Estimated by a model fitted to DFT

We ran ML-HSE06 on Cl substituting for O directly beside one Cr atom in an interstitial position in monoclinic ZrO2 (P21/c) (remark: shallow levels aren't counted) and found that its thermodynamic -1/-2 level above the valence band is 5.15 eV. We ran ML-predicted HSE06 on the nearest-neighbour configuration of interstitial Na and Mg occupying one Hf site in monoclinic HfO2 (remark: shallow levels aren't counted) and found that its thermodynamic +1/-1 level above the valence band is 0.99 eV. We ran surrogate HSE06 on O at a site normally held by C in the first coordination shell of Bi at a site normally held by C in 3C-SiC (F-43m) (remark: shallow levels aren't counted) and found that its +2/+1 level, VBM-referenced is 1.22 eV. We ran ML-predicted HSE06 on the F_N-Fe_i complex in wurtzite GaN (P63mc) (remark: shallow levels aren't counted) and found that its +3/+2 charge-state transition energy above the VBM is 1.17 eV. We ran ML-estimated HSE06 on a Ca_Si substitution next to a F_i interstitial in α-quartz SiO2 (remark: shallow levels aren't counted) and found that its transition level above valence band (+1/0) is 1.43 eV. When Cl replacing a N atom next to K on the Al site in wurtzite AlN is calculated with ML-predicted HSE06 (remark: shallow levels aren't counted), the position of the +2/+1 level above the VBM is 0.77 eV. We ran surrogate HSE06 on the C interstitial paired with the Ga-on-Al substitution at nearest-neighbour distance in α-Al2O3 (remark: shallow levels aren't counted) and found that its +4/+2 charge-state transition energy above the VBM is 2.09 eV.